Surrogate-model predictions for materials that may not exist (not first-principles results):

FeV2S4 (C2/m), Fe and V on each other's sites, charge: 0 / ML-r²SCAN+rVV10 / defect formation energy E$_{form}$ of a closely spaced antisite pair 0.43 eV
AlFe$_2$CuRhO$_7$ (C2/c) / ML-r²SCAN+U / electron effective mass m* 7.6 mₑ
Zr4VGa3 (Pmmm) / ML-r²SCAN / bulk modulus B$_0$ 113 GPa
R-3m RbHoO2(0001) on R-3m NaInSe2(10-14) / ML-r²SCAN+rVV10 with HSE06 band edges (remark: 4f levels left out) / barrier height for holes going from RbHoO$_2$ to NaInSe$_2$ 1.22 eV
Cd(0001)/BaCu$_2$S$_2$(001) Schottky contact, lattice match 2 / ML-r²SCAN+rVV10 with HSE06 band edges (remark: this method failed a lab check) / n-type Schottky barrier 1.32 eV
1L-MoSe$_2$ on a TiTe$_2$ electrode / ML-r²SCAN+rVV10 with HSE06 band edges (remark: this method failed a lab check) / n-type Schottky barrier 1.15 eV
Dy$_3$ZnGe$_3$ (dysprosium zinc germanide) (Imm2) / ML-r²SCAN / rigidity modulus 58 GPa
amorphous Te80Al12Ti8 oxynitride with 20% N / an ML model of a learned potential / mass density ρ$_m$ 4.57 g/cc
1L-BiOBr on an Al(110) electrode / ML-r²SCAN+rVV10 with HSE06 band edges (remark: this method failed a lab check) / n-type Schottky barrier -0.51 eV
BiCa$_2$O$_2$(PO$_4$) (Cmcm), pair of Bi_Ca and Ca_Bi antisite defects, charge: 0 / ML-r²SCAN / defect formation energy E$_{form}$ of a closely spaced antisite pair 1.04 eV
Ag$_2$BeO$_4$ (silver beryllium oxide) (I4$_1$/a) / ML-r²SCAN (remark: without LO-TO splitting) / highest optical phonon frequency at Γ 739 cm-1
Hg-doped hcp-Co at 800 K / ML-r²SCAN / Gibbs free energy of grain boundary segregation -0.62 eV